Values estimated by a neural network for real and hypothetical materials (not simulated directly):

We ran ML-r²SCAN+rVV10 on BaPbS₃ [Pnma] and found that its shear modulus is 23.6 GPa.